Estimates for ideal, clean interfaces

{"formula": "In(001)/ZrB12(100) interface", "xc": "estimated r2SCAN+rVV10", "work of separation [J/m²]": 2.02}
{"formula": "CuAu(101)–matlockite-structured LaOCl(001) interface", "xc": "estimated r2SCAN+rVV10", "remark": "this method failed a lab check: a work of adhesion's change between two substrates", "work of separation [J/m²]": 0.46}
{"formula": "NbGa3(101)/Cu(100) interface", "xc": "estimated r2SCAN+rVV10", "work of separation [J/m²]": 2.99}
{"formula": "Zr3Si(110)/CaHBr(001) interface", "xc": "estimated r2SCAN+rVV10", "remark": "this method failed a lab check: work of separation", "work of separation [J/m²]": 0.57}
{"formula": "Pd(001) on Co-ended CoSi(111) (FeSi structure)", "xc": "estimated r2SCAN+rVV10", "remark": "this method has passed no lab check, and failed one on pairs that react", "work of separation [J/m²]": 3.98}
{"formula": "Cr(100)/RbO(001) interface", "xc": "estimated r2SCAN+rVV10", "remark": "this method failed a lab check: work of separation", "work of separation [J/m²]": 0.34}
{"formula": "B(10-11)/MgTiO3(0001) interface", "xc": "estimated r2SCAN+rVV10", "work of separation [J/m²]": 2.68}
{"formula": "Pt(001) on BN(0001) (layered boron nitride structure)", "xc": "estimated r2SCAN+rVV10", "remark": "this method failed its lab check", "work of separation [J/m²]": 0.49}